Surrogate-model predictions

With estimated HSE06, we obtain for one Si atom in place of a host Hf atom next to the Li interstitial in monoclinic HfO2 (remark: shallow levels aren't counted) an energy of the +1/0 transition above the valence band top of 4.52 eV. Calculations on a fluorine atom at an interstitial site beside a Cl_C substitution in 3C-SiC (F-43m) with ML-HSE06 (remark: shallow levels aren't counted) yield a position of the +2/+1 level above the VBM of 1.84 eV. With ML-predicted HSE06, we obtain for a complex of the Lu-on-Si substitution and one Zn atom in place of a host Si atom at nearest-neighbour separation in c-Si (remark: shallow levels aren't counted) a transition level above valence band (0/-1) of 0.53 eV. With estimated HSE06, we obtain for P on Al's site next to interstitial Cr in w-AlN (remark: shallow levels aren't counted) a ε(+1/0) referenced to the valence band edge of 3.75 eV. With ML-estimated HSE06, we obtain for the nearest-neighbour pair of substitutional P on the As site and Fe occupying one B site in cubic BAs (F-43m) (remark: shallow levels aren't counted) a transition level above valence band (+1/-1) of 0.66 eV. With estimated HSE06, we obtain for C at an O site next to a Be interstitial in alpha-quartz SiO2 (P3221) (remark: shallow levels aren't counted) a +1/0 ionization level above the VBM of 5.02 eV. Calculations on a single W atom replacing Ti with the Si-on-O substitution as its nearest neighbour in rutile TiO2 with ML-predicted HSE06 (remark: shallow levels aren't counted) yield a ε(+8/+6) − E_V of 1.75 eV. With ML-estimated HSE06, we obtain for Ca at a site normally held by Zn and S at a site normally held by O on neighbouring sites in wurtzite ZnO (remark: shallow levels aren't counted) a +2/0 level, VBM-referenced of 0.27 eV. With ML-estimated HSE06, we obtain for Hf on the Zn site paired with the S vacancy in zinc-blende ZnS (remark: shallow levels aren't counted) a thermodynamic +4/+2 level above the valence band of 0.5 eV. With surrogate HSE06, we obtain for B on Zr's site next to S on O's site in monoclinic ZrO2 (remark: shallow levels aren't counted) a ε(+3/+1) referenced to the valence band edge of 2.13 eV. Calculations on a nearest-neighbor pair of Mg at a Be site and F on the O site in wurtzite BeO with surrogate HSE06 (remark: shallow levels aren't counted) yield a ε(+1/-1) above the valence band maximum of 7.19 eV. Calculations on interstitial H and As substituting for Sn on neighbouring sites in rutile SnO2 (P42/mnm) with ML-predicted HSE06 (remark: shallow levels aren't counted) yield an energy of the +2/0 transition above the valence band top of 2.1 eV. Calculations on a single Ti atom replacing B and an interstitial Be atom on neighbouring sites in bulk hexagonal BN with ML-estimated HSE06 (remark: shallow levels aren't counted) yield a +1/0 level, VBM-referenced of 4.48 eV. With ML-predicted HSE06, we obtain for the Fe_Ga-Ti_Ga complex in β-Ga2O3 (remark: shallow levels aren't counted) a +2/+1 thermodynamic level (from VBM) of 0.35 eV. Calculations on a complex of a Sn atom occupying a Ga site and substitutional Zr on the Ga sublattice in zinc-blende GaAs with ML-HSE06 (remark: shallow levels aren't counted) yield a ε(+2/0) above the valence band maximum of 1.34 eV. Calculations on B substituting for Ge as a nearest neighbour of the Ba-on-Ge substitution in rutile GeO2 with ML-estimated HSE06 (remark: shallow levels aren't counted) yield a -1/-2 charge-state transition energy above the VBM of 1.89 eV.